Surrogate-model predictions

Task: estimate the ML-estimated hybrid DFT (HSE06) result for migration of the I$_{O}$–V$_{O}$ pair in HfO$_{2}$ in Pca2$_{1}$ (polar orthorhombic, +3 charge state).
Answer: migration barrier 2.24 eV

Task: estimate the ML-estimated DFT (r2SCAN) result for interstitial Nb (Nb$_{i}$) diffusion in Ga$_{2}$O$_{3}$ in C2/m (β-phase, +5 charge state).
Answer: migration barrier 1.63 eV

Task: estimate the ML-DFT (r2SCAN) result for interstitial Ag (Ag$_{i}$) diffusion in Al$_{2}$O$_{3}$ in R$\bar{3}$c (corundum, neutral).
Answer: migration barrier 1.45 eV

Q: What does ML-hybrid DFT (HSE06) give for interstitial B (B$_{i}$) diffusion in GeO$_{2}$ in P3$_{1}$21 (α-quartz, +3 charge state)?
A: The migration barrier is 0.9 eV.